According to ML-r²SCAN with HSE06 band edges, substitutional vanadium on the Sr site in orthorhombic ordered Ba₀.₂₅Sr₀.₇₅O [Cmmm] (in the growth that favours it most) (remark: further charges may be stable) has a formation energy (EF = Eg/2) of -0.29 eV.
According to ML-r²SCAN with HSE06 band edges, Sr on Y's site in SrYF5 [C2/c] (in the growth that favours it most) (remark: further charges may be stable) has a formation energy (EF = Eg/2) of -1.57 eV.
At the ML-r²SCAN with HSE06 band edges level, substitutional Mn on the Mg site (Mn_Mg) in orthorhombic MgSiP₂ [Pna2₁] (in the growth that favours it most) (remark: further charges may be stable) shows a formation energy (EF = Eg/2) of 0.09 eV.
According to ML-r²SCAN with HSE06 band edges, a S interstitial (Sᵢ) in tetragonal InAsS₄ [I-4] (in the growth that favours it most) (remark: further charges may be stable) has a formation energy (EF = Eg/2) of 0.94 eV.
According to ML-r²SCAN with HSE06 band edges, Tm on Zn's site in NaZnAs [P4/nmm] (in the growth that favours it most) (remark: further charges may be stable) has a formation energy (EF = Eg/2) of 1.51 eV.
At the ML-r²SCAN with HSE06 band edges level, Al on Zn's site in Zn2As2O7 [C2/c] (in the growth that favours it most) (remark: further charges may be stable) shows a formation energy (EF = Eg/2) of -0.20 eV.
According to ML-r²SCAN with HSE06 band edges, a Pb interstitial (Pbᵢ) in orthorhombic ZnPbO₂ [Pna2₁] (in the growth that favours it most) (remark: further charges may be stable) has a formation energy (EF = Eg/2) of 2.43 eV.
At the ML model of the study of a defect (r²SCAN, against HSE06's band edges) level, substitutional N on the O site (N_O) in monoclinic SiO₂ [C2/c] (remark: further charges may be stable) shows a defect formation energy for a midgap Fermi level, minimized over the allowed atomic chemical potentials of 2.32 eV.